Within ML-DD-r2SCANH with spin-orbit coupling, RbAsSe₂ (space group #194) is found to have an estimated band gap of 1.52 eV.
Within ML-r²SCAN, NbGe₂Pd₂Pt₄ (space group #205) is found to have a shear modulus of 47.0 GPa.
Mg₂ZrW₂N₆ (space group #139) was studied in ML-r²SCAN, where its shear modulus equals 132 GPa.
CsIr(SeO₄)₂ (space group #2) was studied in ML-HSE, where its formation energy equals -0.85 eV/atom.
A nitrogen-on-selenium substitution in SrSe (space group #225) was studied in ML-r2SCAN+rVV10 with HSE06 band edges (remark: further charges may be stable), where its transition level above valence band (+1/0) equals 0.60 eV.
Within ML-r²SCAN, the (241̄) Ca₁₅PbO₄F₂₄ surface (space group #8) is found to have a surface energy of 0.55 J/m2.
Within ML-r2SCAN+U, the (010) surface of NdTiO3 (space group Pnma) (from the bulk band edges) (remark: 4f levels left out) is found to have an ionization energy of 2.54 eV.
the (110) Zn₆SbP₃ surface (space group #206) was studied in ML-r2SCAN+rVV10, where its surface energy equals 0.67 J/m2.